Machine-learning estimates, not calculations

formula & method & remark & result \\
\hline
Zn(0001)/NbN(001) interface & estimated r²SCAN+rVV10 & this method has passed no lab check, and failed one on pairs that react & work of separation (WoS) 1.28 J/m² \\
Nb₅Si₃(110) (I4/mcm) on top of NiAs(101̄0) (P6₃/mmc) & estimated r²SCAN+rVV10 & - & work of interfacial separation 3.23 J/m² \\
GaAs(100) (F4̄3m) on top of SmSF(001) (P4/nmm) & estimated r²SCAN+rVV10 & - & work of interfacial separation 0.75 J/m² \\
CsF(110) (Fm3̄m) on top of SrZrO₃(100) (Pm3̄m) & estimated r²SCAN+rVV10 & - & work of interfacial separation 1.19 J/m² \\
K(110) on LaScO3(010) (orthorhombic perovskite structure) & estimated r²SCAN+rVV10 & this method failed a lab check: a work of adhesion's change between two substrates & work of separation (WoS) 0.82 J/m² \\
Hf(0001)/SrMoO₃(110) interface & estimated r²SCAN+rVV10 & this method has passed no lab check, and failed one on pairs that react & work of separation (WoS) 3.41 J/m² \\
Ag₂F(011̄1) (P3̄m1) on top of GaSb(100) (F4̄3m) & estimated r²SCAN+rVV10 & this method failed a lab check: work of separation & work of interfacial separation 1.19 J/m² \\
RuAl(110) (Pm3̄m) on top of TiB₂(101̄2) (P6/mmm) & estimated r²SCAN+rVV10 & - & work of interfacial separation 4.29 J/m² \\